RaSrMg3Si2As2O14 [P1] | ML-DFT (r2SCAN) | low-frequency dielectric constant 9.0
Cs3NaRe2N6 [Aem2] | ML-DFT (r2SCAN) | mean κ_lat at room temperature with no phonon–isotope scattering (r2SCAN phonon BTE) 1.17 W/mK